Estimated by a model fitted to DFT

At the ML-DFT-HSE06 level, oxygen on the hafnium site adjacent to an indium dopant on a hafnium site in monoclinic HfO<sub>2</sub> (remark: shallow levels aren't counted) shows a (+2/+1) level relative to the valence band maximum of 0.45 eV.